Machine-learning estimates (not calculations):

[ML-r²SCAN] Sr₂AlSi [P2₁/m, monoclinic]: estimated Eg = 0.00 eV
[ML-r²SCAN] Ti9V3Pd4Pt8 [P63/mcm]: estimated Eg = 0.00 eV